These calculated values have been blurred a little, so none is exact

silicon, nearest-neighbour pair of a single B atom replacing Si and the Fe_i defect by approximate HSE06 → binding energy with the Fermi level at the conduction band's bottom -0.04 eV